Estimates, from a fitted model

For each compound: ML-estimated elastic modulus [GPa]; ML-estimated melting point T_m [kelvin]; ML-estimated enthalpy of formation from the elements [eV per atom]; ML-estimated highest zone-centre phonon frequency [wavenumbers]
Ga0.14Cu2Te0.86Se3: 48.5 836 -0.19 236
TiMoCN: 440 2399 -0.89 716
Ba0.42Ni4Sb10.7Sn1.3: 110 1032 -0.24 220
Au2MoB4: 241 1619 -0.03 816
AuGe: 78 680 -0.01 202
Ca3La3Si2SbO14: 114 2013 -3.32 940
Al0.7178Ga0.0222Co0.95Ge0.31 (Pm-3m, No. 221): 233 1616 -0.46 391
Hf0.18Zr0.82B2: 517 3411 -1.07 806